# Estimates from a network trained on simulations for real and hypothetical materials

| compound | symmetry | theory | remark | result |
|---|---|---|---|---|
| crystalline V3MoN4 on amorphous HfO2 | - | ML-r²SCAN | a learned potential made the glass | unrelaxed work of separation 1.84 J/m² |
| CoTa<sub>2</sub>S<sub>6</sub> | P-1 | ML-HSE | - | estimated band gap 0.34 eV |
| CeNi<sub>4</sub>Zn | P-6m2 | ML-r²SCAN | - | shear modulus 64 GPa |
| In<sub>0.25</sub>Al<sub>0.75</sub>As<sub>0.6875</sub>P<sub>0.3125</sub>/GaAsP (P fraction 0.6875) heterojunction grown on GaAs(001) | - | ML-HSE06 + SOC | this method failed a lab check | hole barrier from the first layer into the second -0.30 eV |